Estimates, from a fitted model

For each compound: ML-estimated static dielectric constant ε(0); ML-estimated volume per atom [Å³]; ML-estimated thermal conductivity [W/(m K)]
Y2MnSiO7 is 13.4 11.35 3.3
Ba3S4 is 13.6 29.4 1.0
YbTaSnS6 is 23.8 22.1 2.3
SnTeSe4 is 41.9 27.1 0.9
SnGeTeO6 is 16.5 12.92 3.2
Yb0.59Y0.41VO4 is 11.2 13.18 4.9
Y3FeS3O3 is 14.5 17.21 2.9
Ca3LaTa3Se12 is 25.5 25.2 0.62
Ba2Si2NiO7 is 8.8 14.64 2.7
Ba4PrB3O10 is 12.3 15.57 1.4
Fe0.8Ti1.2O3 is 21.1 11.05 3.4
YbTiNbO6 is 27.2 11.75 2.9
KTa0.4Sb0.001O3.599 is 8.5 15.10 1.2
Fe0.17Mn0.83F2 is 7.5 12.79 3.3
Ag3BiCl6 is 14.5 24.9 0.23
Ba0.86Sr0.14TiO3 is 399 12.75 3.4
Mg4As2S9 is 9.0 21.7 2.1
Sr5Nb2V2O15 (space group P-3m1) is 23.6 13.82 1.3
KSiNO is 7.9 13.78 4.8
TaGeAlO6 is 17.4 10.39 6.0
ordered K0.5Na0.5I is 6.1 39.0 1.2
NaZnBr3 is 6.9 29.1 0.66
Li15La5Sn3Br13 is 11.3 24.2 5.7
Y1.2Ni5SnB0.8O10 is 11.2 10.57 3.1
TeH6Cl2O5 is 5.7 12.63 1.3
Al0.37Sc0.63N is 29.5 10.63 9
NaGeBO4 is 6.3 11.25 6.5
LaO(BrO3) is 11.0 15.50 1.8
Rb2Li6Al10O19 is 7.9 11.62 3.5
TiNbAuO6 is 32.3 11.80 3.4
Ca2PrTaO6 is 28.3 13.64 2.0
Ag1.85MoNa0.15O4 is 9.7 14.34 0.78